Rough figures, taken from calculations and perturbed at random

approximate HSE06 predicts that silicon replacing a hafnium atom paired with titanium in place of one hafnium atom in polar orthorhombic HfO2 has a binding energy (positive if they attract) (Si_Hf(-2) + Ti_Hf(-1) → Si_Hf–Ti_Hf(-3)) of 0.11 eV.